Surrogate-model predictions

surrogate r2SCAN+rVV10 predicts that P-3m1 TiS2(0001) on Fm-3m K2Te(110) has a work of separation of 0.36 J m-2.
surrogate r2SCAN+rVV10 gives fcc Au(100) on top of fcc Al(100) a work of separation of 3 J m-2.
surrogate r2SCAN+rVV10 gives tetragonal Ba2SnO4(001) on top of rhombohedral CuAlO2(01-12) a work of separation of 0.83 J m-2.
surrogate r2SCAN+rVV10 gives TiAl(101) on Pt-ended PtCoO2(0001) (delafossite structure) (remark: this method has passed no lab check, and failed one on pairs that react) a work of separation of 6.53 J m-2.
surrogate r2SCAN+rVV10 gives hexagonal HfB2(0001) on top of hexagonal Nb5N6(0001) a work of separation of 3.63 J m-2.
surrogate r2SCAN+rVV10 predicts that Fd-3m LaPt2(100) on Fd-3m Pd13Te3(100) has a work of separation of 3.41 J m-2.
surrogate r2SCAN+rVV10 predicts that a La(001) coating on Y2Si2O7(110) (remark: this method failed a lab check: a work of adhesion's change between two substrates) has a work of separation of 1.17 J m-2.
surrogate r2SCAN+rVV10 gives cubic YMg(110) on top of cubic LaS(100) a work of separation of 1.12 J m-2.
surrogate r2SCAN+rVV10 gives Mn5Si3-type Y5Si3(0001) on top of hexagonal C(0001) a work of separation of 1.03 J m-2.
surrogate r2SCAN+rVV10 predicts that orthorhombic Ag3Sn(001) on top of tetragonal Ti5Te4(110) has a work of separation of 0.8 J m-2.
surrogate r2SCAN+rVV10 predicts that cubic LaRu2(110) on top of rhombohedral Cs2O(10-14) (remark: this method failed a lab check: work of separation) has a work of separation of 1.59 J m-2.
surrogate r2SCAN+rVV10 predicts that hexagonal PtSb(10-10) on top of fcc Pt(111) has a work of separation of 2.43 J m-2.
surrogate r2SCAN+rVV10 predicts that monoclinic SrNb2O6(010) on top of cubic GaSb(110) has a work of separation of 0.44 J m-2.
surrogate r2SCAN+rVV10 gives TiSi2(010) [Fddd] on top of Mn5Si3-type Y5Si3(10-10) a work of separation of 2.55 J m-2.
surrogate r2SCAN+rVV10 predicts that Ca(001) on TaN(10−11) (ε-TaN structure) (remark: this method has passed no lab check, and failed one on pairs that react) has a work of separation of 2.21 J m-2.
surrogate r2SCAN+rVV10 predicts that P-3m1 Er2O2Se(0001) on P-3m1 HfSe2(0001) has a work of separation of 0.47 J m-2.